All results below come from a machine-learned surrogate that estimates what the named method would give; none is a calculation or measurement. Some random noise has been added.

The estimated HSE06 number for the vacancy-dopant cluster binding energy (amount by which the neutral cluster lies below all its isolated neutral parts) of a vacant site bordered by one Bi and three Mg in substitutional positions in diamond cubic Si (Fd-3m) is 7.13 eV.
According to estimated r2SCAN, the interfacial dopant segregation energy for substitutional nitrogen at the interface that Si(110) forms with BaGe6 (remark: an idealized interface) equals -2.1 eV.
The estimated r2SCAN prediction for the solute segregation energy (energy with the dopant at its preferred interface site less that with it in the semiconductor) of one phosphorus atom in place of a host Si atom at an interface site in the Zr5Pb3/Si(100) stack (remark: an idealized interface) is -1.2 eV.
If estimated r2SCAN is used for indium substituting for Si at the buried interface of Cu-covered SiGe(110) (remark: an idealized interface), the resulting bulk-to-interface transfer energy (dopant energy at the best interface site minus that in the semiconductor) is about -0.7 eV.
Based on estimated r2SCAN, the interface segregation energy for selenium substituting for Si at the interface that Si(100) forms with WC (remark: an idealized interface) is estimated at -1.30 eV.
Turning to a substitutional Bi impurity at the O site adjacent to a substitutional In impurity at the Ge site in tetragonal GeO2, the estimated HSE06 binding energy (positive if they attract) (between neutral defects) amounts to 2.46 eV.
